Output of a DFT surrogate for possibly hypothetical materials (not simulated directly).

* monoclinic HfSe$_3$(10-1) on top of orthorhombic Si$_2$N$_2$O(110): ML-r2SCAN+rVV10 with HSE06 band edges valence offset (film less substrate) 1.8 eV
* InP/Ga$_{0.6875}$In$_{0.3125}$P interface on InP(001): ML-HSE06 + spin-orbit coupling (remark: this method failed a lab check) hole barrier from the first layer into the second -0.3 eV
* BiSb$_7$Te$_{12}$ (No. 12), B$_{i}$: an ML model of the study of a defect (r2SCAN+rVV10, against HSE06's band edges) (remark: further charges may be stable) defect's formation energy in mid-gap, under the growth that favours it 2.5 eV
* Pu2C3-type Y$_2$C$_3$(110)/cubic RuSi(100) stack: ML-r2SCAN+rVV10 with HSE06 band edges (remark: this method failed a lab check) electron barrier 0.3 eV
* HfNaSe$_2$ (No. 164), neutral V$_{Hf}$, Hf-rich: ML-r2SCAN+rVV10 formation energy 1.0 eV
* Cd$_2$HgSe$_3$ (No. 9), H$_{i}$: ML-DFT-HSE06 (remark: further charges may be stable) transition level above valence band (+1/0) 0.9 eV
* hexagonal WC(10-10)/tetragonal Li$_2$CN$_2$(101): ML-r2SCAN+rVV10 (remark: this method failed a lab check) work of separation 0.7 J/m²
* Ga$_{0.875}$Al$_{0.125}$N/Al$_{0.8125}$In$_{0.1875}$N interface on Al$_{0.1875}$Ga$_{0.8125}$N(10−10): ML-HSE06 + spin-orbit coupling (remark: this method failed a lab check) electron barrier from the first layer into the second 0.1 eV
* (110)-oriented BaNd$_2$S$_5$Zn surface (No. 140): ML-DFT-r2SCAN (remark: 4f levels left out) ionization potential 5.2 eV
* (100)-oriented K$_2$PdS$_{12}$Si$_5$ surface (No. 12): ML-DFT-r2SCAN surface energy 0.1 J/m2
* CuIr$_{16}$O$_{48}$Sr$_7$ (No. 5), Ir and Cu on each other's sites, charge: 0: ML-DFT-r2SCAN energy to exchange two nearby atoms 0.5 eV
* non-crystalline Si-Y-Sr-O (cation ratio Si:Y:Sr = 72:15:13): an ML model of a learned potential density 3.0 g/cm³
* non-crystalline Si-Al-Ti-O (cation ratio Si:Al:Ti = 51:36:13): ML-DFT-HSE06 (remark: a learned potential made the glass) predicted gap with tail states 4.5 eV
* Pd$_{21}$Rh$_7$Sn$_2$Zn$_2$ (No. 123): ML-DFT-r2SCAN predicted band gap 0.0 eV
* TaAl3Sb2 (P-3m1), (01-12) surface: ML-DFT-r2SCAN work function 4.3 eV
* Ag$_8$HfY$_3$ (No. 160), neutral V$_{Y}$, Y-rich: ML-DFT-r2SCAN formation energy 2.0 eV